Mg3CdGa8O16 [P4/mbm] by ML-r2SCAN → hole mass 2.91 m_e
hexagonal K4Ce2Si3Sb4S19 [P63/m] by ML-r2SCAN+rVV10 → hole mass 30.4 m_e